Surrogate-model predictions for real and hypothetical materials (not simulated directly).

## CoO(OI) (Pmn2_1, No. 31)
ML-r²SCAN+U results
vibrational contribution to the free energy at 298 K: 14 meV/atom

## KAg2Bi3S6 (C2/m, No. 12)
ML-r²SCAN shifted to the HSE06 gap results
refractive index n (λ → ∞): 3.21

## Y2Ga3Sn3 (P-31m)
ML-r²SCAN results
real part ε1 of the complex permittivity for 633 nm light: -16.2

## Gd4Sn3 (I-43d, No. 220)
ML-r²SCAN results
E(lowest non-FM order) − E(FM): -8 meV per magnetic atom

## GeSi3O8 (P3_221, No. 154), Cl_O center, in the growth that favours it most
ML-r²SCAN with HSE06 band edges results
remark: further charges may be stable
defect formation energy at the valence band maximum (q = +1): -1.52 eV

## Ca5Mg5ZnIn7 (I-4m2, No. 119)
ML-r²SCAN results
N(EF): 0.438 per eV per atom

## Ba3Sc4Ga3Cu4 (Cmcm, No. 63)
ML-r²SCAN results
lowest plasmon energy: 11.2 eV

## RbCePo2 (P6_3/mmc, No. 194)
ML-r²SCAN+rVV10 results
E(VB) − E(VB−1) in the spin channel of the valence-band maximum: 0.000 eV

## Ni3GeB (Im-3, No. 204)
ML-r²SCAN results
transverse elastic wave velocity vt: 2.71 km s⁻¹

## ZnAs2 (I4_122, No. 98)
ML-r²SCANh results
predicted lowest direct bandgap: 1.58 eV

## YbSc2 (P63/mmc)
ML-r²SCAN results
solar absorptance αs (opaque): 41.3 %

## PbMnTeO6 (P312, No. 149)
ML-r²SCAN results
Debye-averaged speed of sound: 3.18 km s⁻¹

## Sc2O2S (Immm, No. 71)
ML-r²SCAN results
hole-polaron mass m_pol: 1.34 m₀

## NaRbPbF6 (P312, No. 149)
ML-r²SCAN + spin-orbit coupling results
spin-splitting coefficient α for conduction electrons: 0.0499 eV Å

## O6Nb2Sc (P-1, No. 2)
ML-r²SCAN results
reflectance at 450 nm: 12.6 %

## CaGa2Sb2O7 (C2, No. 5)
ML-r²SCAN results
total infrared absorption intensity: 7325 km/mol